Surrogate-model predictions

ZrO2, diffusing Co interstitials in charge state 0, tetragonal | estimated r2SCAN | migration barrier: 1.01 eV
romarchite (SnO), B on Sn's site next to La on Sn's site | ML-estimated HSE06 | binding energy for all-neutral constituents: 1.01 eV
SiC, As atom at an interstitial site [+3], 3C | ML-predicted r2SCAN | long-range migration barrier: 3.52 eV
hafnon, HfSiO4, interstitial Na next to interstitial Ni | surrogate HSE06 | binding energy (Fermi level at mid-gap): 0.27 eV
wurtzite BeO, complex of Hf occupying one Be site and Na substituting for Be at nearest-neighbour separation | surrogate HSE06 | binding energy (positive if they attract) (Hf_Be(+2) + Na_Be(0) → Hf_Be–Na_Be(+2)): 0.47 eV
zinc-blende GaAs, Cd substituting Ga and migrating via a Ga vacancy carrying total charge -4 | ML-estimated r2SCAN | migration energy: 2.05 eV
zinc-blende CdTe, nearest-neighbor pair of magnesium on the cadmium site and calcium in place of one cadmium atom | ML-estimated HSE06 | binding energy for Ca_Cd(0) + Mg_Cd(0) → Ca_Cd–Mg_Cd(0): 0.04 eV
quartz-type GeO2, 1NN complex of Sn occupying one Ge site with N on the O sublattice | surrogate HSE06 | binding energy of the +2 complex: 0.35 eV